Surrogate-model predictions

cubic ZrC(100)/rhombohedral RbLaO$_{2}$(0001) stack; surrogate r2SCAN+rVV10 (remark: this method failed a lab check: work of separation); work of interfacial separation 0.3 J m-2